compound; symmetry; case; theory; remark; result
Sr (0001) [P6_3/mmc] on a Li3P (10-10) [P6_3/mmc] substrate; -; -; ML-r2SCAN+rVV10 with HSE06 band edges; this method failed a lab check; Φ_Bn -0.3 eV
K2BRhO4; #12; -; ML-r2SCAN; -; lattice contribution to the thermal conductivity at 300 K (directional average, single isotope per element, r2SCAN + BTE) 6 W m⁻¹ K⁻¹
80.9SiO2·6.4Al2O3·12.8CaO glass; -; -; ML-r2SCAN with HSE06's shift; "a learned potential made the glass; this method failed a lab check"; estimated Tauc band gap 7.0 eV
ordered Hf0.5Zr1.5GaN3O13(0 0 1); #129; from the bulk band edges; ML-HSE06; -; valence band maximum below the vacuum level 9.4 eV
Li2Ta3S6; #193; -; ML-r2SCAN; -; mean linear CTE at 300 K 13 ppm/K
Na2Co3(1 0 2); #139; -; ML-RPBE; -; DFT-RPBE CO adsorption energy -1.1 eV
CaGeAs2; P21/c; -; ML-r2SCAN+rVV10; -; lattice contribution to the thermal conductivity at 300 K (directional average, single isotope per element, r2SCAN + BTE) 2.0 W m⁻¹ K⁻¹
Al (111) on a Mo2C (111) substrate; -; -; ML-r2SCAN+rVV10; this method failed a lab check; work of separation W_sep 3.2 J/m^2
K5Au4Cd4(1 1 0); #87; -; ML-r2SCAN; -; surface energy γ 0.3 J/m^2
Ta2CeAl3; #166; -; ML-r2SCAN; -; plasma frequency ω_p 2.7 eV
PrSmH4S; #189; -; ML-r2SCAN; -; E_f -1.2 eV per atom
CaMg5Sb4; #164; -; ML-HSE06; -; estimated VBM–CBM gap 0.9 eV
P42/mnm SnO2(110) on P-43m Cu3VSe4(110); -; -; ML-r2SCAN+rVV10; this method failed a lab check; work of separation W_sep 0.9 J/m^2
Zn8LaW7F48(01-12); #148; -; ML-r2SCAN; -; surface energy γ 0.4 J/m^2
1L ZrNCl contacted by VSe2; -; -; ML-r2SCAN+rVV10 with HSE06 band edges; this method failed a lab check; Φ_Bn 0.6 eV
ordered Hf0.4Zr0.3Ti0.3Sb0.5As0.5; #186; -; ML-r2SCAN; -; electron-phonon resistivity at 300 K 67 micro-ohm cm
Zr3SiO; #63; neutral Va_{O} center, oxygen chemical potential at its upper limit; ML-r2SCAN; -; ΔE_f 5.9 eV
CsSmCdSe3; Cmcm; -; ML-r2SCAN and r2SCAN+rVV10; -; ion-clamped dielectric constant 5.2
amorphous B2Si2O7 on monolayer WSe2; -; -; ML-r2SCAN with hybrid band edges; "a learned potential made the glass; this method failed a lab check"; conduction band offset (B2Si2O7 relative to WSe2) 2.7 eV
HgSc2Te2(1 0 0); #11; -; ML-r2SCAN+rVV10; -; surface energy γ 0.5 J/m^2
NaCrO3(2 1 1); #204; -; ML-r2SCAN; -; surface energy γ 0.4 J/m^2
Fm-3m CaSe(100) on Immm RbO(001), fit 2; -; -; ML-r2SCAN+rVV10 with HSE06 band edges; -; ΔE_v (CaSe relative to RbO) -2.0 eV
SrIn4(1 0 0); #139; -; ML-r2SCAN; -; E_vac − E_F 3.8 eV
Ti3SiC2 (0001) [P6_3/mmc] on MgF2 (101) [P4_2/mnm]; -; -; ML-r2SCAN+rVV10; this method failed a lab check; work of separation W_sep 1.4 J/m^2